Machine-learning estimates for known or invented materials (not first-principles results).

Q: What does ML-r2SCAN+rVV10 with HSE06 band edges give for cubic ScNiBi(110) on tetragonal Rb2CaH4(001)?
A: The valence band discontinuity ΔEv (positive if higher in ScNiBi) is 3.66 eV.

Task: estimate the ML-r2SCAN+rVV10 with HSE06 band edges result for orthorhombic SrY2O4(001) on monoclinic LuNbO4(010).
Answer: valence band discontinuity ΔEv (positive if higher in SrY2O4) 0.98 eV

Task: estimate the ML-r2SCAN+rVV10 with HSE06 band edges result for P21/c Ca3WO6(010) on P63mc GaN(11-20), fit 2.
Answer: valence band discontinuity ΔEv (positive if higher in Ca3WO6) -1.79 eV

Q: What does ML-r2SCAN+rVV10 with HSE06 band edges give for monoclinic TaON(111) on tetragonal Sr2TiO4(001)?
A: The valence band discontinuity ΔEv (positive if higher in TaON) is -0.70 eV.

Q: What does ML-r2SCAN+rVV10 with HSE06 band edges give for monoclinic SrNb2O6(011) on rhombohedral Sb2TeSe2(0001)?
A: The valence band discontinuity ΔEv (positive if higher in SrNb2O6) is -1.97 eV.

Task: estimate the ML-r2SCAN+rVV10 with HSE06 band edges result for orthorhombic CaTiO3(100) on tetragonal PbBrF(001).
Answer: valence band discontinuity ΔEv (positive if higher in CaTiO3) -0.38 eV

Q: What does ML-r2SCAN+rVV10 with HSE06 band edges give for trigonal PtS2(0001) on 4H SiC(10-10), coincidence cell 3?
A: The valence band discontinuity ΔEv (positive if higher in PtS2) is 1.05 eV.

Q: What does ML-r2SCAN+rVV10 with HSE06 band edges give for Cmcm BaPdS2(110) on I4/mmm XeF2(110)?
A: The valence band discontinuity ΔEv (positive if higher in BaPdS2) is 2.38 eV.

Task: estimate the ML-r2SCAN+rVV10 with HSE06 band edges result for orthorhombic MgB7(001) on tetragonal Ba2ZnN2(101).
Answer: valence band discontinuity ΔEv (positive if higher in MgB7) 0.02 eV

Q: What does ML-r2SCAN+rVV10 with HSE06 band edges give for tetragonal Ga2Te5(101) on trigonal SrMg2Sb2(10-11)?
A: The valence band discontinuity ΔEv (positive if higher in Ga2Te5) is -0.80 eV.

Q: What does ML-r2SCAN+rVV10 with HSE06 band edges give for rhombohedral KDyS2(10-11) on cubic CdTe(110) (remark: 4f levels left out)?
A: The valence band discontinuity ΔEv (positive if higher in KDyS2) is -0.92 eV.

Task: estimate the ML-r2SCAN+rVV10 with HSE06 band edges result for I-42d MgGeP2(001) on P42/nmc ZrO2(101).
Answer: valence band discontinuity ΔEv (positive if higher in MgGeP2) 3.29 eV

Task: estimate the ML-r2SCAN+rVV10 with HSE06 band edges result for tetragonal Ag2BaGeS4(100) on orthorhombic BaSiO3(001).
Answer: valence band discontinuity ΔEv (positive if higher in Ag2BaGeS4) 2.46 eV

Task: estimate the ML-r2SCAN+rVV10 with HSE06 band edges result for monoclinic TiS3(001) on rhombohedral SrCN2(01-12).
Answer: valence band discontinuity ΔEv (positive if higher in TiS3) -0.31 eV

Q: What does ML-r2SCAN+rVV10 with HSE06 band edges give for Pm-3m KTaO3(100) on F-43m AlSb(110)?
A: The valence band discontinuity ΔEv (positive if higher in KTaO3) is -3.31 eV.

Task: estimate the ML-r2SCAN+rVV10 with HSE06 band edges result for rhombohedral RbYS2(0001) on 4H SiC(10-10).
Answer: valence band discontinuity ΔEv (positive if higher in RbYS2) 1.74 eV

Q: What does ML-r2SCAN+rVV10 with HSE06 band edges give for tetragonal HfO2(001) on trigonal SrZn2As2(10-11)?
A: The valence band discontinuity ΔEv (positive if higher in HfO2) is -4.91 eV.

Q: What does ML-r2SCAN+rVV10 with HSE06 band edges give for cubic In2O3(110) on cubic PbS(110)?
A: The valence band discontinuity ΔEv (positive if higher in In2O3) is -2.69 eV.

Q: What does ML-r2SCAN+rVV10 with HSE06 band edges give for tetragonal MgGeP2(001) on cubic InAs(110)?
A: The valence band discontinuity ΔEv (positive if higher in MgGeP2) is -0.35 eV.

Task: estimate the ML-r2SCAN+rVV10 with HSE06 band edges result for cubic SrO(100) on B2AsP(100) [P-4m2] [zincblende (110)].
Answer: valence band discontinuity ΔEv (positive if higher in SrO) -0.88 eV

Q: What does ML-r2SCAN+rVV10 with HSE06 band edges give for orthorhombic YScO3(100) on rhombohedral CaSnO3(01-12)?
A: The valence band discontinuity ΔEv (positive if higher in YScO3) is 0.41 eV.

Q: What does ML-r2SCAN+rVV10 with HSE06 band edges give for cubic KCl(110) on cubic SrCl2(111)?
A: The valence band discontinuity ΔEv (positive if higher in KCl) is -0.06 eV.

Q: What does ML-r2SCAN+rVV10 with HSE06 band edges give for rhombohedral LaAlO3(10-14) on trigonal SiO2(10-10)?
A: The valence band discontinuity ΔEv (positive if higher in LaAlO3) is 1.63 eV.

Task: estimate the ML-r2SCAN+rVV10 with HSE06 band edges result for monoclinic HgCdO2(100) on cubic Ge(110).
Answer: valence band discontinuity ΔEv (positive if higher in HgCdO2) -1.76 eV

Q: What does ML-r2SCAN+rVV10 with HSE06 band edges give for tetragonal PtS(110) on cubic Cu2O(111)?
A: The valence band discontinuity ΔEv (positive if higher in PtS) is 0.13 eV.

Task: estimate the ML-r2SCAN+rVV10 with HSE06 band edges result for I4/mmm Ba2SnO4(001) on P-3m1 PtS2(0001).
Answer: valence band discontinuity ΔEv (positive if higher in Ba2SnO4) -0.02 eV

Task: estimate the ML-r2SCAN+rVV10 with HSE06 band edges result for Fm-3m KF(100) on I4/mmm BaO2(110).
Answer: valence band discontinuity ΔEv (positive if higher in KF) -3.63 eV

Q: What does ML-r2SCAN+rVV10 with HSE06 band edges give for orthorhombic RuAs2(010) on orthorhombic RuGa2(111)?
A: The valence band discontinuity ΔEv (positive if higher in RuAs2) is -1.24 eV.

Task: estimate the ML-r2SCAN+rVV10 with HSE06 band edges result for cubic TiNiSn(100) on monoclinic As2Se3(010).
Answer: valence band discontinuity ΔEv (positive if higher in TiNiSn) 0.43 eV

Task: estimate the ML-r2SCAN+rVV10 with HSE06 band edges result for tetragonal TlInSe2(100) on trigonal La2O3(0001).
Answer: valence band discontinuity ΔEv (positive if higher in TlInSe2) 1.11 eV

Task: estimate the ML-r2SCAN+rVV10 with HSE06 band edges result for cubic La2Zr2O7(110) on monoclinic TaON(111).
Answer: valence band discontinuity ΔEv (positive if higher in La2Zr2O7) -0.72 eV

Task: estimate the ML-r2SCAN+rVV10 with HSE06 band edges result for R-3m Bi2Te2Se(0001) on P21 HfZrO4(001) [ferroelectric hafnia (100)].
Answer: valence band discontinuity ΔEv (positive if higher in Bi2Te2Se) 3.04 eV